Estimates only: a machine-learned model predicted what each named method would give, and no value below is a calculation or measurement. Some random noise has been added.

For the Ta(110)/HfC(001) (rock salt type) interface with C impurities at 8.4e14 cm⁻² (remark: this method has passed no lab check, and failed one on pairs that react), ML-estimated r2SCAN+rVV10 gives the work of separation as 3.54 J m-2.
[ML-estimated DFT-r2SCAN] The best-site segregation energy (interface minus semiconductor interior) for an interstitial Pd atom at the interface of Si(111) with an overlayer of VCoSi (remark: an idealized interface) is -1.7 eV.
Q: What is the ML-estimated DFT-HSE06 total binding energy for a vacancy decorated with two Mg and two Se on adjacent substitutional sites in α-germanium (remark: all defects neutral)? A: 6.4 eV.
Applied to the Sb(0001)/Al2O3(100) (β-gallia structure) junction incorporating 6.1e14 atoms/cm² of C (remark: this method failed a lab check: a work of adhesion's change between two substrates), ML-estimated r2SCAN+rVV10 gives the work of adhesion (energy per area to part the interface into relaxed surfaces, leaving the impurity where the energy is lower) as 0.31 J m-2.
For the binding energy (positive if they attract) (between neutral defects) for the Auᵢ–Se_O pair in rutile titania, the ML-estimated DFT-HSE06 value is about 0.2 eV.
For a film of Re(0001) on MgWO4(-111) (wolframite type) with S at an areal density of 4.5 nm^-2 at the interface (remark: this method failed a lab check: a work of adhesion's change between two substrates), the relaxed separation work (lower of the values for leaving the impurity on the film or on the substrate) at the ML-estimated r2SCAN+rVV10 level of theory is 0.5 J m-2.
Within the ML-estimated DFT-HSE06 approximation, the incremental binding energy (separate cluster and interstitial minus the combined complex, all neutral) for the vacancy-dopant cluster Se4V in Si with the Pd interstitial attached takes the value about 0.6 eV.
Turning to a substitutional Hf impurity at the In site complexed with a substitutional Ag impurity at the In site (HfIn–AgIn) in InGaZnO4 (P2/m, compositionally ordered alloy), the ML-estimated DFT-HSE06 binding energy (positive if they attract) (between neutral defects) amounts to 2.1 eV.
For the solute segregation energy (energy with the dopant at its preferred interface site less that with it in the semiconductor) for the N_Si substitutional defect in the interfacial region of ScPd2Ga (relaxed from COD 1523491)/Si(100) (remark: an idealized interface), the ML-estimated DFT-r2SCAN value is -2.1 eV.
ML-estimated r2SCAN+rVV10 predicts the relaxed separation energy per unit area for the Co(0001)/YOF(0001) (rhombohedral oxyfluoride type) junction incorporating an amount of Al equivalent to 0.29 ML (remark: this method failed a lab check: a work of adhesion's change between two substrates) to be about 0.70 J m-2.
